Estimates, from a fitted model

The ML-estimated lattice constant of Cs2KMoBr6 (space group Fm-3m) is of order 9.79 angstroms.